# Estimates from a network trained on simulations (not simulated directly)

- tetragonal Ag16Sr7BaGe8S32 (I-42m), neutral Ag monovacancy (V_Ag), Ag-rich: ML-r2SCAN meta-GGA formation energy 0.3 eV
- ScGe on diamond(001): ML-r2SCAN with HSE06 band edges (remark: this method failed a lab check) n-type Schottky barrier 4.0 eV
- monoclinic Mn4HfBa4O13 (C2/c): ML-r2SCAN+U+rVV10 formation enthalpy -2.8 eV per atom
- rhombohedral Mn4B6O15 (R3): ML-r2SCAN meta-GGA modulus of elasticity in shear 56 GPa
- monoclinic FeAsO3(112) slab (P2_1/c): ML-r2SCAN+U E_surf 0.4 J/m^2
- ThCl4(101)/HgF2(100) interface: ML-r2SCAN+rVV10 (remark: this method failed a lab check) interface separation energy 1.0 J/m^2
- Ta(110)/ZnF2(100) (rutile type) interface: ML-r2SCAN+rVV10 with HSE06 band edges n-type Schottky barrier 1.3 eV
- triclinic SnTiCa2Si2O10 (P-1), S-for-Si substitution (S_Si): ML-HSE06 hybrid DFT (remark: further charges may be stable) (+/0) donor level above the valence band 3.8 eV